However they are worded, all statements below give machine-learned estimates of the named method's results, not calculations or measurements. Some random noise has been added.

The ML-estimated HSE06 number for the complex binding energy (positive means attraction) for neutral defects of a Sb–B defect pair (Sb_Cd–B_i) in cubic cadmium telluride is 2.2 eV.
The ML-estimated HSE06 number for the complex binding energy (isolated defects minus complex) for neutral pair from neutral constituents of Ru on Si's site next to interstitial Fe in diamond cubic Si (Fd-3m) is 2.4 eV.
Checked the ML-estimated r²SCAN relaxed work of separation (impurity left on the energetically preferred surface) for the Ni(111)-on-RuO2(110) interface carrying Si at 7.7 atoms per nm² (remark: not checked against measurements) and got 2.7 J m⁻².
Checked the ML-estimated HSE06 binding energy (separated minus paired, all defects neutral) for Si occupying one S site next to Sc occupying one Mo site in MoS2 monolayer and got 1.18 eV.
Within ML-estimated r²SCAN, the best-site segregation energy for a single H interstitial at the interface that Ge(100) forms with TaMoN (remark: an idealized interface) comes to -1.50 eV.
